None of the values below was calculated or measured; each is a machine-learned estimate of what the named method would yield. Some random noise has been added.

System: Al₃Sc(111) on IrO₂(110) with an amount of Mn equivalent to 0.88 ML where the two meet (remark: not checked against measurements); functional: ML-r2SCAN meta-GGA; relaxed work of separation (cost per unit area of detaching the film, with the impurity on the more favourable face): 3.32 J/m².
Modelling the Cd(0001)/tetragonal zirconia-type ZrO₂(101) boundary decorated with 1/2 ML of Zr (remark: this method failed a lab check: a work of adhesion's change between two substrates) with ML-r2SCAN+rVV10, one finds that the work of separation is 2.1 J/m².
For the work of separation after relaxation of Ni(111) bonded to rutile-type TiO₂(101) with 8.0e14 O atoms per square centimetre in between (remark: this method failed a lab check: a work of adhesion's change between two substrates), ML-r2SCAN+rVV10 yields about 0.8 J/m².
For W(110) on C-terminated W₂C(110) with 9.4 atoms of N per square nanometre where the two meet (remark: not checked against measurements), we find the ML-r2SCAN meta-GGA work of adhesion (energy per area to part the interface into relaxed surfaces, leaving the impurity where the energy is lower) to be 2.0 J/m².
For the relaxed interfacial work of separation for N-terminated Ta₂N(112̄1) coated with Ta(110), with 11.8 atoms of N per square nanometre at the boundary (remark: this method has passed no lab check, and failed one on pairs that react), the ML-r2SCAN+rVV10 value is 2.6 J/m².
The ML-r2SCAN meta-GGA result for the relaxed separation work (lower of the values for leaving the impurity on the film or on the substrate) of an interface holding 3.0e14 Si atoms per square centimetre between Nb(110) and Ta₂C(0001) (remark: not checked against measurements) is 3.9 J/m².
In ML-r2SCAN meta-GGA, the interfacial work of separation (both surfaces relaxed, impurity retained by the one that binds it more strongly) associated with a layer of Ru(0001) on a substrate of IrSi(011) with 7.7e14 atoms/cm² of N sandwiched between them (remark: not checked against measurements) is 1.49 J/m².
The ML-r2SCAN+rVV10 functional places the work of separation (relaxed separated slabs minus the joined interface, per unit area, with the impurity on its preferred side) for an overlayer of Al₃Sc(111) on Ta₂C(011̄1) with Cl at a coverage of 1/3 ML at the buried interface (remark: this method has passed no lab check, and failed one on pairs that react) at about 0.5 J/m².
Checked the ML-r2SCAN+rVV10 relaxed work of separation for Mo-terminated Mo₃Si(001) coated with Au(111), with S at 0.45 monolayer coverage at the boundary (remark: this method has passed no lab check, and failed one on pairs that react) and got 0.7 J/m².
Checked the ML-r2SCAN+rVV10 interfacial work of separation for the interface between Tl(0001) and Ti-terminated Ti₂AlN(0001) containing 8.1 atoms of C per square nanometre (remark: this method has passed no lab check, and failed one on pairs that react) and got 1.7 J/m².
